Machine-learning estimates, not calculations

crystal & case & theory & remark & ε(0/-1) referenced to the valence band edge [eV] \\
\hline
tetragonal SrTiO3 & B on Ti's site next to Si on Ti's site & estimated HSE06 & shallow levels aren't counted & 0.62 \\